Surrogate-model predictions

SiC (space group F-43m), 0 state of W atom at an interstitial site, 3C; ML-predicted HSE06; energy barrier for diffusion (excluding formation) 2.36 eV
HfO2, Pd interstitial in the +2 charge state, polar orthorhombic; ML-predicted HSE06; diffusion barrier 2.38 eV
ZrO2 (space group P42/nmc), Sb interstitial, q = +3, tetragonal; surrogate r2SCAN; migration enthalpy 1.91 eV
LiTaO3 (space group R3c), Ga_int in charge state +3, rhombohedral; surrogate r2SCAN; migration enthalpy 1.41 eV